These calculated values have been blurred a little, so none is exact

Crystal, System, Theory, 2D migration barrier in the (0 0 1) plane [eV]
tetragonal SnO, "interstitial Ag diffusion, +1 charge state", approximate r²SCAN, 0.18
4H-SiC, "interstitial Fe diffusion, neutral, unpaired electrons: 2", approximate r²SCAN, 2.46